Surrogate-model predictions for known or invented materials (not simulated directly).

We ran ML-HSE06 + spin-orbit coupling on the GaAs/Hg0.1875Zn0.5625Mg0.25S heterojunction, strained to GaAs (001) (remark: this method failed a lab check) and found that its ΔEv (first layer relative to the second layer) is 1.43 eV.
When non-crystalline aluminum silicon oxynitride (Si/(Al+Si) = 0.47, N/(N+O) = 0.1) is calculated with an ML model of a learned potential, the mass density is 2.63 g/cm^3.
We ran ML-r2SCAN meta-GGA on the Mn_Ge + Ge_Mn antisite pair in orthorhombic ScMn6Ge6 in Amm2, No. 38 (charge: 0) and found that its defect formation energy E_form of a closely spaced antisite pair is 2.05 eV.
We ran ML-r2SCAN+rVV10 with HSE06 band edges on F-43m BAs(110) on Pnma MgB4(101) and found that its ΔEv (film relative to the substrate) is -0.76 eV.
When a film of Rh2Sn on 4H-SiC(000-1) is calculated with ML-r2SCAN meta-GGA, the interfacial energy is 0.71 J/m2.
When In0.5Al0.5As0.5625P0.4375/In0.3125Al0.6875As0.5625Sb0.4375 on InP(001) is calculated with ML-HSE06 + spin-orbit coupling (remark: this method failed a lab check), the ΔEv (first layer relative to the second layer) is -0.58 eV.
When Tc solute in Ti at 450 K is calculated with ML-r2SCAN meta-GGA, the grain-boundary segregation free energy ΔG_seg is -0.44 eV.
When the Hg0.3125Zn0.6875S0.3125Se0.6875/GaAsP (P fraction 0.75) heterojunction, strained to In0.375Ga0.625P (001) is calculated with ML-HSE06 + spin-orbit coupling (remark: this method failed a lab check), the ΔEc (second layer relative to the first layer) is 0.70 eV.